formula; functional; remark; result
B-ended rhenium diboride-type ReB2(0001) with an Ir(001) overlayer; ML-r2SCAN+rVV10; this method failed a lab check; work of interfacial separation per unit area 4.39 J/m2
I-42d ZnSnSb2(100) on F-43m BAs(110); ML-r2SCAN+rVV10; this method failed a lab check; interface separation energy 0.94 J/m2